Estimated by a model fitted to DFT

With ML-estimated HSE06, we obtain for Re substituting for Hf directly beside Y occupying one Hf site in monoclinic HfO2 (P21/c) (remark: shallow levels aren't counted) a -1/-2 level, VBM-referenced of 5.06 eV.

With surrogate HSE06, we obtain for Be on Zn's site next to Cu on Zn's site in wurtzite ZnO a E_B (neutral) of 0.12 eV.

Calculations on Ga substituting for Al with one Mn atom in an interstitial position as its nearest neighbour in sapphire (Al2O3) with surrogate HSE06 (remark: shallow levels aren't counted) yield a ε(-1/-2) above the valence band maximum of 7.56 eV.

Calculations on a nearest-neighbor pair of interstitial Fe and a La atom occupying a Ge site in rutile GeO2 with ML-HSE06 yield a neutral complex dissociation energy of 3.38 eV.

Calculations on the Mn interstitial, q = +4 in Hf0.5Zr0.5O2 in hafnia's polar orthorhombic form, with Hf and Zr in alternate (001) planes with ML-r2SCAN yield a migration barrier of 2.49 eV.

With ML-HSE06, we obtain for the 1NN complex of an extra Li atom between lattice sites with the Te-on-Si substitution in 3C-SiC (F-43m) a neutral-state association energy of -0.29 eV.

Calculations on interstitial Hf with charge 0 in ZrO2 (P21/c) (monoclinic) with estimated r2SCAN yield an energy barrier for diffusion (excluding formation) of 2.44 eV.

With estimated HSE06, we obtain for a single Te atom replacing S and the Ag-on-W substitution on neighbouring sites in bulk 2H-WS2 (remark: shallow levels aren't counted) a E_C − ε(0/-1) of 1.11 eV.